Predictions of a model fitted to DFT for possibly hypothetical materials (not first-principles results):

compound & method & remark & unrelaxed work of separation [J m⁻²] \\
\hline
crystalline BeW on amorphous ZrO2 & ML-DFT-r2SCAN & a learned potential made the glass & 3.27 \\